Approximate values from a learned model (not simulated directly):

| crystal | space group | theory | k-linear conduction-band spin-splitting coefficient [eV Å] |
|---|---|---|---|
| LaAlTeO6 | #163 | ML-r2SCAN + spin-orbit coupling | 0.0000 |
| RbBa2Na2Hg2I7 | #186 | ML-r2SCAN + spin-orbit coupling | 0.1258 |
| Mg4BeIn3Cu3Se11 | #63 | ML-r2SCAN + spin-orbit coupling | 0.0000 |
| ZnIn2TeSe3 | #1 | ML-r2SCAN + spin-orbit coupling | 0.2589 |
| RbBa2F5 | #71 | ML-r2SCAN + spin-orbit coupling | 0.0000 |
| GeO(SeO3) | #46 | ML-r2SCAN + spin-orbit coupling | 0.1032 |
| ScSbO3 | #12 | ML-r2SCAN + spin-orbit coupling | 0.0000 |
| PtSiS3 | #12 | ML-r2SCAN + spin-orbit coupling | 0.0000 |
| Pa2Tl4Br14Cl | P2/m | ML-r2SCAN + spin-orbit coupling | 0.0000 |
| Li2CN2 | #15 | ML-r2SCAN + spin-orbit coupling | 0.0000 |
| C12H30Cl3CoB6 | #148 | ML-r2SCAN + spin-orbit coupling | 0.0000 |
| Cs3RbAs4Au8 | #63 | ML-r2SCAN + spin-orbit coupling | 0.0000 |
| Rb3InSe3 | #12 | ML-r2SCAN + spin-orbit coupling | 0.0000 |
| Mg3Y2O5Te | #123 | ML-r2SCAN + spin-orbit coupling | 0.0000 |
| ZnSn2SiO5 | #2 | ML-r2SCAN + spin-orbit coupling | 0.0000 |
| SbSnO4F | #129 | ML-r2SCAN + spin-orbit coupling | 0.0000 |